Estimates for ideal, clean interfaces

formula, functional, remark, work of separation [J/m²]
HgIn (01-12) [R-3m] deposited on NaBiO3 (0001) [R-3], ML-estimated r²SCAN+rVV10, this method failed a lab check: work of separation, 1.26
Cu (111) [Fm-3m] deposited on SrCaSi (100) [Pnma], ML-estimated r²SCAN+rVV10, this method failed a lab check: work of separation, 1.35
Ti6O (10-10) [P-31c] deposited on LuIr2 (111) [Fd-3m], ML-estimated r²SCAN+rVV10, -, 5.46
BiOBr (001) [P4/nmm] deposited on ZnS (100) [F-43m], ML-estimated r²SCAN+rVV10, -, 0.34
interface between La (001) and Zr-terminated orthorhombic perovskite-type CaZrO3 (010), ML-estimated r²SCAN+rVV10, this method failed a lab check: a work of adhesion's change between two substrates, 1.48
P63/mmc Ti2AlC(0001) on P63/mcm Hf5Si3(0001), ML-estimated r²SCAN+rVV10, -, 4.29
Pd (110) [Fm-3m] deposited on AgAlSe2 (103) [I-42d], ML-estimated r²SCAN+rVV10, this method failed a lab check: work of separation, 2.49
MoC (10-10) [P-6m2] deposited on CuAlTe2 (110) [I-42d], ML-estimated r²SCAN+rVV10, this method failed a lab check: work of separation, 1.47
interface between Ag (001) and rhenium trioxide-type ReO3 (110), ML-estimated r²SCAN+rVV10, "this method has passed no lab check, and failed one on pairs that react", 0.77
IrGe (001) [Pnma] deposited on YbIn (111) [Pm-3m], ML-estimated r²SCAN+rVV10, -, 2.42
Y3Ge5 (001) [Fdd2] deposited on Mo2N (100) [I4_1/amd], ML-estimated r²SCAN+rVV10, -, 3.1
Pm-3m PrB6(111) on Pm-3m TmTl(110), ML-estimated r²SCAN+rVV10, -, 1.94
Mo2N (101) [I4_1/amd] deposited on V2B3 (111) [Cmcm], ML-estimated r²SCAN+rVV10, -, 4.66
Pm-3m HoRh(100) on C2/m Nb2Se(001), ML-estimated r²SCAN+rVV10, -, 2.49
YSe (100) [Fm-3m] deposited on PtGe2 (110) [Pnnm], ML-estimated r²SCAN+rVV10, -, 1.57
LaAsTe (001) [Pnma] deposited on SrZrO3 (100) [Pm-3m], ML-estimated r²SCAN+rVV10, -, 1.43
Ta2N (10-10) [P-31m] deposited on MgPdF6 (01-12) [R-3], ML-estimated r²SCAN+rVV10, this method failed a lab check: work of separation, 5.98
P42/mnm SnO2(101) on Pnma LaBO3(011), ML-estimated r²SCAN+rVV10, -, 1.12
MoP (0001) [P-6m2] deposited on SnSe2 (0001) [P-3m1], ML-estimated r²SCAN+rVV10, this method failed a lab check: work of separation, 3.52
Pt6Si5 (001) [P2_1/m] deposited on Cu (100) [Fm-3m], ML-estimated r²SCAN+rVV10, -, 3.25
TaNi3 (001) [Pmmn] deposited on AuSn (0001) [P6_3/mmc], ML-estimated r²SCAN+rVV10, -, 2.99
ZrIr3 (111) [Pm-3m] deposited on Al (111) [Fm-3m], ML-estimated r²SCAN+rVV10, -, 4.99
HfC (100) [Fm-3m] deposited on Rb2CaH4 (001) [I4/mmm], ML-estimated r²SCAN+rVV10, this method failed a lab check: work of separation, 0.52
ScSi (010) [Cmcm] deposited on TbMg (110) [Pm-3m], ML-estimated r²SCAN+rVV10, -, 1.84
V2AlC (0001) [P6_3/mmc] deposited on PtS (101) [P4_2/mmc], ML-estimated r²SCAN+rVV10, this method failed a lab check: work of separation, 3.71
Pd(001) on Nb2C(0001) (anti-CdI2 structure), ML-estimated r²SCAN+rVV10, "this method has passed no lab check, and failed one on pairs that react", 5.61
ZrMo2 (111) [Fd-3m] deposited on Mo (111) [Im-3m], ML-estimated r²SCAN+rVV10, -, 5.06
HfRu (110) [Pm-3m] deposited on Bi2SiO5 (100) [Cmc2_1], ML-estimated r²SCAN+rVV10, this method failed a lab check: work of separation, 3.42
Al (100) [Fm-3m] deposited on Hf3Si2 (100) [P4/mbm], ML-estimated r²SCAN+rVV10, -, 3.16
Ir3Si4 (100) [Pnma] deposited on IrSi (011) [Pnma], ML-estimated r²SCAN+rVV10, -, 4
Hf2Ge (211) [I4/mcm] deposited on Zr2Se (010) [Pnnm], ML-estimated r²SCAN+rVV10, -, 3.06
I41/a CaWO4(001) on R-3 MgTiO3(01-12), ML-estimated r²SCAN+rVV10, -, 1.65